{"compound": "P4/mmm SrNb4O6(001) on Fd-3m Ca2Nb2O7(110)", "method": "ML-r²SCAN+rVV10 with HSE06 band edges", "remark": "this method failed a lab check", "electron injection barrier [eV]": 0.2}